Approximate values from a learned model for possibly hypothetical materials (not calculations)

Calculations on MnZnIrO2 [I4mm] with ML-DFT (r2SCAN) yield a log moment slope with log volume of 0.38.

Calculations on Tl2CrFe2OF11 [Cm] with ML-r2SCAN+U yield a log moment slope with log volume of 0.03.

Calculations on FeHfO3 [No. 1] with ML-r2SCAN+U yield a log moment slope with log volume of 0.09.

With ML-DFT (r2SCAN), we obtain for Fe2Co2NiSe6 [No. 162] a log moment slope with log volume of 0.64.

With ML-DFT (r2SCAN), we obtain for Tm3Mg21GaFe2Si [P-42m] (remark: 4f moments left out) a log moment slope with log volume of 0.61.

Calculations on CuP2O6 [P-1] with ML-DFT (r2SCAN) yield a log moment slope with log volume of -0.01.

With ML-r2SCAN+rVV10, we obtain for Cr2Se3P [No. 156] a log moment slope with log volume of 0.73.

With ML-DFT (r2SCAN), we obtain for AlNiSb [No. 216] a log moment slope with log volume of 2.76.

With ML-r2SCAN+U, we obtain for KNaMn2CO7 [No. 2] a log moment slope with log volume of 0.12.

Calculations on Mg9Ti15CoIr2 [No. 65] with ML-DFT (r2SCAN) yield a log moment slope with log volume of 3.13.

Calculations on Y2Ir4AlGe3 [No. 115] with ML-DFT (r2SCAN) yield a log moment slope with log volume of 3.08.

Calculations on Y7Ga12ReNiRh3 [No. 1] with ML-DFT (r2SCAN) yield a log moment slope with log volume of 2.74.

With ML-DFT (r2SCAN), we obtain for Sc3Ni [No. 59] a log moment slope with log volume of 0.70.

Calculations on Ga3Fe3Co4Ir2W3 [C2/m] with ML-DFT (r2SCAN) yield a log moment slope with log volume of 1.17.

Calculations on Y7Mn2S2 [No. 44] with ML-DFT (r2SCAN) yield a log moment slope with log volume of 0.52.

Calculations on Rh2CuGa [I4/mmm] with ML-DFT (r2SCAN) yield a log moment slope with log volume of 3.92.

With ML-DFT (r2SCAN), we obtain for LaNiPdGe2 [I-4m2] a log moment slope with log volume of 2.36.

With ML-r2SCAN+rVV10, we obtain for Cs2NiS2 [No. 72] a log moment slope with log volume of 0.18.

With ML-DFT (r2SCAN), we obtain for Ag4Pd3Ru2Pt9 [No. 136] a log moment slope with log volume of 3.97.

With ML-DFT (r2SCAN), we obtain for InGa2B2Mo [No. 164] a log moment slope with log volume of 2.27.

Calculations on Co2ZnSb [No. 123] with ML-DFT (r2SCAN) yield a log moment slope with log volume of 1.39.

Calculations on Ti2Rh3Ir [P63/mmc] with ML-DFT (r2SCAN) yield a log moment slope with log volume of 6.25.

With ML-DFT (r2SCAN), we obtain for Nb3V8In [No. 8] a log moment slope with log volume of 9.09.

With ML-DFT (r2SCAN), we obtain for Fe5Hf3S12 [No. 131] a log moment slope with log volume of 0.41.

With ML-DFT (r2SCAN), we obtain for TiMnErSb [F-43m] (remark: 4f moments left out) a log moment slope with log volume of 1.23.

With ML-DFT (r2SCAN), we obtain for Ag4FeGe2S7 [No. 4] a log moment slope with log volume of 0.07.

With ML-DFT (r2SCAN), we obtain for RuTiV4 [No. 216] a log moment slope with log volume of 8.96.

With ML-DFT (r2SCAN), we obtain for Ir2Ga [No. 12] a log moment slope with log volume of 3.64.

Calculations on La2CoPtFe4 [No. 38] with ML-DFT (r2SCAN) yield a log moment slope with log volume of 0.70.

With ML-DFT (r2SCAN), we obtain for FeNiBeSi [No. 216] a log moment slope with log volume of 4.46.

Calculations on BaSr12Cu6 [No. 204] with ML-DFT (r2SCAN) yield a log moment slope with log volume of -0.10.

Calculations on La3Mg6Mn3O22 [P-42m] with ML-r2SCAN+U yield a log moment slope with log volume of 0.47.